These calculated values have been blurred a little, so none is exact

4H-SiC, nearest-neighbour configuration of one C atom in place of a host Si atom and an extra F atom between lattice sites
functional: approximate HSE06
remark: the host may rearrange around C_Si–F_i(0); C_Si–F_i can rearrange into a lower defect
binding energy in the neutral charge state: 1.31 eV

wurtzite BeO, nearest-neighbor pair of interstitial hydrogen and fluorine replacing an oxygen atom
functional: approximate HSE06
remark: some electrons of F_O–H_i(-4) may be the host's own; F_O–H_i(-4) may not be converged; some electrons of F_O(-3) may be the host's own
pair binding energy at total charge -4: -0.19 eV

diamond, B on C's site next to a vacancy of C
functional: approximate HSE06
stabilization energy of the pair in B_C(-1) + v_C(+1) → B_C–v_C(0): 2.29 eV

α-quartz SiO2, Ga_Si substitutional defect and Ge substituting for Si on neighbouring sites
functional: approximate HSE06
pair binding energy at total charge -1: 0.25 eV

β-Si3N4, one O atom in place of a host N atom immediately neighbouring substitutional Mg on the Si site
functional: approximate HSE06
remark: the host may rearrange around O_N(0)
neutral-state association energy: 5.23 eV

theta-Al2O3, Mg occupying one Al site paired with the H_i defect at nearest-neighbour distance
functional: approximate HSE06
energy released by the reaction Mg_Al(0) + H_i(+1) → Mg_Al–H_i(+1): 0.52 eV

In0.5Ga0.5As, with In and Ga in alternate (001) planes (the real alloy is mostly random), extra H atom between lattice sites next to S at a site normally held by As
functional: approximate HSE06
binding energy when E_F lies at mid-gap: 0.01 eV

cubic InP (F-43m), Be_In-Be_In complex
functional: approximate HSE06
remark: the host may rearrange around Be_In–Be_In(0)
binding energy of the 0 complex: 0.42 eV

cubic Sc2O3 (Ia-3), N on O's site next to N on O's site
functional: approximate HSE06
pair binding energy at total charge +2: 4.03 eV

monoclinic HfO2 (P21/c), C_O-C_O pair
functional: approximate HSE06
remark: C_O–C_O(+8) may not be converged; the host may rearrange around C_O–C_O(+8); a level of C_O–C_O may be missing
reaction energy gain for C_O(+4) + C_O(+4) → C_O–C_O(+8): -2.45 eV

silicon, single Bi atom replacing Si immediately neighbouring an extra N atom between lattice sites
functional: approximate HSE06
binding energy (attraction positive) for Bi_Si(+1) + N_i(-1) → Bi_Si–N_i(0): 1.33 eV

zinc-blende GaAs, O_As-H_i complex
functional: approximate HSE06
association energy for O_As(+1) + H_i(-1) → O_As–H_i(0): 2.05 eV

monoclinic ZrO2, Ca_Zr-N_O complex
functional: approximate HSE06
remark: Ca_Zr–N_O(+5) may not be converged; the host may rearrange around Ca_Zr(0)
complex binding energy with E_F at the host's own trapped hole's level: 1.51 eV

bixbyite In2O3 (Ia-3), nearest-neighbor pair of Zn at an In site and a N_O substitution
functional: approximate HSE06
binding energy (attraction positive) for N_O(+4) + Zn_In(0) → N_O–Zn_In(+4): 2.46 eV

hafnon, HfSiO4, first-neighbour pair formed by Al occupying one Si site and N occupying one O site
functional: approximate HSE06
binding energy (positive if they attract) (Fermi level at mid-gap): -1.18 eV

zinc-blende CdTe, vacancy left by a missing Te atom with a single In atom replacing Cd as its nearest neighbour
functional: approximate HSE06
binding energy for E_F pinned at the valence band's top: -1.13 eV

zinc-blende ZnS (F-43m), Al on Zn's site next to a vacancy of Zn
functional: approximate HSE06
remark: the host may rearrange around Al_Zn–v_Zn(+1); the host may rearrange around v_Zn(+1)
complex binding energy with E_F at the valence band's top: 0.1 eV

wurtzite GaN, Ge at a Ga site next to a N atom at an interstitial site
functional: approximate HSE06
binding energy associated with Ge_Ga(+1) + N_i(+1) → Ge_Ga–N_i(+2): -0.69 eV

SiGe, ordered as zinc blende (the real alloy is random), substitutional P on the Si site and a vacancy on the Si sublattice on neighbouring sites
functional: approximate HSE06
remark: P_Si–v_Si(-1) can rearrange into a lower defect; P_Si–v_Si can rearrange into a lower defect; P_Si(+1) can rearrange into a lower defect
binding energy at E_F = mid-gap: 0.27 eV

germanium, F interstitial beside substitutional Bi on the Ge sublattice
functional: approximate HSE06
complex binding energy with E_F at the conduction band's bottom: 0.64 eV

orthorhombic Si2N2O, B substituting for Si paired with a missing O atom
functional: approximate HSE06
energy released by the reaction B_Si(0) + v_O(0) → B_Si–v_O(0): 2.73 eV

w-AlN, Mg on Al's site next to a vacancy of Al
functional: approximate HSE06
remark: Mg_Al–v_Al(+2) can rearrange into a lower defect; the host may rearrange around Mg_Al–v_Al(+2); Mg_Al–v_Al can rearrange into a lower defect; v_Al can rearrange into a lower defect
binding energy of the +2 complex: 0.15 eV

HfZrO4 (Pc), nearest-neighbour pair of a single O interstitial and interstitial H, an ordered alloy
functional: approximate HSE06
binding energy of the complex formed via H_i(+1) + O_i(+1) → H_i–O_i(+2): -0.08 eV

bulk hexagonal BN, complex of the Al-on-B substitution and a vacancy left by a missing B atom at nearest-neighbour separation
functional: approximate HSE06
remark: Al_B–v_B(0) has rearranged away from the named sites; v_B can rearrange into a lower defect
binding energy (positive if they attract) (Al_B(0) + v_B(0) → Al_B–v_B(0)): 2.61 eV